Estimated by a model fitted to DFT

Crystal	Method	Remark	Work of separation [J/m²]
Pm-3m K3AuO(100) on I4/mmm BaO2(110)	surrogate r²SCAN+rVV10	-	0.3
cubic ZnAl2O4 (110)/cubic CsAu (110)	surrogate r²SCAN+rVV10	-	0.73
cubic Si (100)/monoclinic BiO2 (100)	surrogate r²SCAN+rVV10	-	3.69
Pm-3m HfIr3(111) on Fm-3m DyH2(111)	surrogate r²SCAN+rVV10	-	3.04
Fm-3m PbSe(100) on R-3c GaF3(11-20)	surrogate r²SCAN+rVV10	-	0.51
antifluorite Ir2P (110)/rhombohedral NaTmS2 (0001)	surrogate r²SCAN+rVV10	this method failed a lab check: work of separation	0.47
ScB2 (10−11) covered by Co (0001)	surrogate r²SCAN+rVV10	this method has passed no lab check, and failed one on pairs that react	3.95
cubic Mo3Ga (111)/orthorhombic LaOS (110)	surrogate r²SCAN+rVV10	this method failed a lab check: work of separation	2.52
CuZn(110) on SiO2(110) (rutile structure)	surrogate r²SCAN+rVV10	this method failed a lab check: a work of adhesion's change between two substrates	0.64
Ta(110) on SnO2(110) (rutile structure)	surrogate r²SCAN+rVV10	this method failed a lab check: a work of adhesion's change between two substrates	3.25
rhombohedral YOF (0001)/tetragonal ZnF2 (100)	surrogate r²SCAN+rVV10	-	0.77
Fm-3m Na2Se(110) on F-43m InSb(110)	surrogate r²SCAN+rVV10	-	0.77
Fm-3m InTe(100) on Fm-3m K2PtCl6(100)	surrogate r²SCAN+rVV10	this method failed a lab check: work of separation	0.18
tetragonal TiSb2 (112)/hexagonal close-packed Lu (0001)	surrogate r²SCAN+rVV10	-	2.54
anti-ThCr2Si2-type La2BiO2 (103)/hexagonal Hf (0001)	surrogate r²SCAN+rVV10	-	2.26
orthorhombic Y3Ge5 (001)/orthorhombic YGe (010)	surrogate r²SCAN+rVV10	-	1.81
body-centered cubic Li (110)/orthorhombic NiGe (101)	surrogate r²SCAN+rVV10	-	2.15
orthorhombic Ti6Ge5 (110)/face-centered cubic Pt (111)	surrogate r²SCAN+rVV10	-	4.69
orthorhombic WTe2 (001)/tetragonal HfH2 (101)	surrogate r²SCAN+rVV10	-	0.75
orthorhombic Fe3Al2Si4 (001)/rhombohedral TlErS2 (0001)	surrogate r²SCAN+rVV10	this method failed a lab check: work of separation	0.7
zircon-type NbBO4 (110)/TiO2 (101) (I41/amd)	surrogate r²SCAN+rVV10	-	0.56
cubic LuPd (100)/tetragonal AgTaF6 (001)	surrogate r²SCAN+rVV10	this method failed a lab check: work of separation	2.08
FeSi-type PdGa (111)/face-centered cubic Pb (100)	surrogate r²SCAN+rVV10	-	1.92
cubic SrHg (110)/hexagonal InGaO3 (11-20)	surrogate r²SCAN+rVV10	this method failed a lab check: work of separation	2.24
I4/mmm In(101) on Fddd Ag2SO4(001)	surrogate r²SCAN+rVV10	this method failed a lab check: work of separation	0.88
Fm-3m YB12(111) on P-3m1 SrMg2Sb2(0001)	surrogate r²SCAN+rVV10	this method failed a lab check: work of separation	1.65
cubic ZrO2 (111)/rhombohedral InSe (0001)	surrogate r²SCAN+rVV10	-	0.26
A-Nd2O3 (0001)/rhombohedral Al4C3 (0001)	surrogate r²SCAN+rVV10	-	0.96
orthorhombic Cu2SnTe3 (010)/cubic VN (100)	surrogate r²SCAN+rVV10	-	0.6
tetragonal TaRu (101)/B2 PrHg (110)	surrogate r²SCAN+rVV10	-	2.82
Pt3Sn(111) on TiO2(101) (anatase structure)	surrogate r²SCAN+rVV10	this method failed a lab check: a work of adhesion's change between two substrates	0.74
Fm-3m Cu(110) on Ibam SiSe2(010)	surrogate r²SCAN+rVV10	this method failed a lab check: work of separation	0.66